# Machine-learning estimates (not first-principles results)

Task: estimate the ML-r2SCAN meta-GGA result for Nb$_3$Sb on ZrO$_2$, interfacial oxygen 2 nm⁻² (remark: a learned potential made the glass; this method failed a lab check).
Answer: effective work function 4.00 eV

Q: What does ML-r2SCAN meta-GGA give for CaSi on a diamond (111) substrate?
A: The interface energy is 3.15 J/m².